# Approximate values from a learned model for possibly hypothetical materials

We ran ML-r2SCAN with HSE06's shift on amorphous La79Ir21 oxide (remark: a learned potential made the glass; this method failed a lab check) and found that its estimated Tauc optical gap is 3.62 eV. We ran ML-DFT-r2SCAN on In6Zn9Ti4N15 (No. 20) and found that its ΔEf is -0.47 eV per atom. We ran ML-r2SCAN+rVV10 on La2Ac5CaKS12 (No. 122) (remark: without LO-TO splitting) and found that its highest phonon wavenumber at q = 0 (without LO–TO splitting) is 288 cm^-1. When the GaPt3Si5(120) surface (No. 31) is calculated with ML-DFT-r2SCAN, the surface energy γ is 1.19 J/m^2. We ran ML-r2SCAN+rVV10 on RbSiAgAsP (No. 72) and found that its estimated band gap is 0.77 eV. We ran ML-r2SCAN, quasi-harmonic to first order on ScTiS (I41md) and found that its average linear CTE at 300 K (r2SCAN) is 8.8 10⁻⁶/K. When CoSeCl (No. 12) is calculated with ML-r2SCAN+rVV10, the hole mass is 2.70 m0. When Mo11Zr5MnYO48 (No. 8) is calculated with ML-r2SCAN+rVV10, the average electron effective mass is 8.6 m0.